Surrogate-model predictions

Compound	Functional	Remark	Work of separation [J/m²]
P63/mmc Ru(0001) on I-42d CuGaTe2(110)	estimated r2SCAN+rVV10	this method failed a lab check: work of separation	2.2
Fm-3m Cu(111) on R-3c Al2O3(11-23)	estimated r2SCAN+rVV10	this method failed a lab check: work of separation	1.42
cubic Ag(110) deposited on cubic CdS(100)	estimated r2SCAN+rVV10	this method failed a lab check: work of separation	1.1
tetragonal BaTiO$_3$(100) deposited on orthorhombic CaZrO$_3$(001)	estimated r2SCAN+rVV10	-	1.34